Assume the ML-estimated fundamental band gap of RbLaGeSe4 is 1.8 eV. Assume the ML-estimated thermal conductivity of PbAs is 0.452 W/(cm K).